amorphous Te63Ge37 oxide | ML-r2SCAN with HSE06's shift (remark: a learned potential made the glass; this method failed a lab check) | estimated Tauc-plot optical bandgap 3.81 eV
amorphous Hf55Si38Al7 oxynitride with 50% N | ML-r2SCAN with HSE06's shift (remark: a learned potential made the glass; this method failed a lab check) | estimated Tauc-plot optical bandgap 3.75 eV
amorphous Si54Co34Y12 oxynitride with 46% N | ML-r2SCAN with HSE06's shift (remark: a learned potential made the glass; this method failed a lab check) | estimated Tauc-plot optical bandgap 3.72 eV
amorphous WMgBON (18.7 at.% W, 10.5 at.% Mg, 3.6 at.% B, 57.1 at.% O and 10.1 at.% N) | ML-r2SCAN with HSE06's shift (remark: a learned potential made the glass; this method failed a lab check) | estimated Tauc-plot optical bandgap 3.83 eV